Estimated by a model fitted to DFT

| formula | theory | remark | work of separation W$_{sep}$ [J/m^2] |
|---|---|---|---|
| film of CuAu-type NbIr(110) on tetragonal Cu$_2$ZnSnSe$_4$(100) | ML-predicted r2SCAN+rVV10 | this method failed a lab check: work of separation | 2.87 |
| film of rhombohedral Bi$_2$Te$_2$Se(0001) on rhombohedral Ca$_2$PI(0001) | ML-predicted r2SCAN+rVV10 | - | 0.16 |
| film of full-Heusler Co$_2$FeGa(100) on cubic Si(110) | ML-predicted r2SCAN+rVV10 | this method failed a lab check: work of separation | 3.89 |
| P63/mmc Ti2GaC(0001) on F-43m InP(111)B | ML-predicted r2SCAN+rVV10 | this method failed a lab check: work of separation | 3.84 |
| film of face-centered cubic Al(111) on body-centered cubic Ta(110) | ML-predicted r2SCAN+rVV10 | - | 3.82 |
| film of WC-type ZrTe(10$\bar{1}$0) on monoclinic Li$_3$TaO$_4$(001) | ML-predicted r2SCAN+rVV10 | this method failed a lab check: work of separation | 0.33 |
| film of orthorhombic Pd$_7$Se$_4$(010) on tetragonal TaAs(103) | ML-predicted r2SCAN+rVV10 | - | 1.89 |
| film of cubic TmAu(111) on hexagonal BN(0001) | ML-predicted r2SCAN+rVV10 | this method failed a lab check: work of separation | 0.63 |